compound, method, remark, electron Schottky barrier [eV]
Immm V3B4(001) on P63/mmc MnTe(10-12), ML-r2SCAN+rVV10 with HSE06 band edges, this method failed a lab check, 0.56
Im-3m Cs(110) on Fm-3m MgO(100), ML-r2SCAN+rVV10 with HSE06 band edges, this method failed a lab check, 2.24